Formula & Symmetry & Case & Functional & Remark & Result \\
\hline
a-Ta20.6Mg8.2Zr3.9O67.4 & - & - & ML-r2SCAN+rVV10 & a learned potential made the glass & mean cationic coordination number ⟨CN⟩ 5.7 \\
iridium titanium oxide (Ir2Ti3O4) & P-3m1 & - & ML-r²SCAN & - & volumetric mass density 9 g/cm³ \\
FeErO3 orthoferrite (121) surface & - & - & ML-r2SCAN+U & 4f levels left out & estimated electronic band gap of the surface 2.2 eV \\
BiAsTe3 & Pnma & - & ML-r2SCAN shifted to the HSE06 gap & - & real part of the complex refractive index at 589 nm 5.6 \\
AgMg2GaS4 & Pmn21 & Mn on Ga's site & ML-DD-RSH-CAM & further charges may be stable & donor ionization energy (0/+) 3.2 eV \\
strontium zinc iron sulfide (SrZnFe2S5) & P2_12_12_1 & - & ML-r²SCAN & - & volume 22 A^3/atom \\
gallium zirconium tungsten oxide (GaZrWO6) & P4_2nm & 300 K & ML-r2SCAN+U & - & percentage share of four-phonon interactions in the scattering of heat-conducting phonons 6 \\
bismuth indium chloride (BiInCl6) & R-3 & - & ML-r²SCAN & - & conduction-band Fröhlich electron–phonon coupling constant 3.4 \\
GaScZn3SrO7 (10-10) surface & P6_3mc & - & ML-r²SCAN & - & estimated electronic band gap of the surface 1.9 eV \\
AsSe2 & Pnnm & - & ML-r2SCAN+rVV10 & - & total magnetic moment per atom 0.00 μ_B/atom \\
PrIr3B2 & P6/mmm & - & ML-r²SCAN & - & cohesion energy 6.9 eV atom⁻¹ \\
Ba3Mg3As4P12 & C222 & at 300 K & ML-r²SCAN & - & isochoric volumetric heat capacity 1.5 MJ/(m³ K) \\
Fm-3m RbI(110) on Pmc21 AlGaN2(100) [wurtzite (11-20)] & - & - & ML-r2SCAN+rVV10 & - & interface dipole Δ -1.4 eV \\
strontium yttrium phosphide (Sr3Y2P4) & Immm & - & ML-r2SCAN + SOC & - & SOC-induced conduction-band spin splitting 0 meV \\
calcium aluminum selenide (CaAl2Se4) & Fddd & - & ML-HSE & - & birefringence 0.16 \\
MoKP2O7 & P2_1/c & - & ML-r2SCAN+U & - & estimated Eg^dir 4.0 eV \\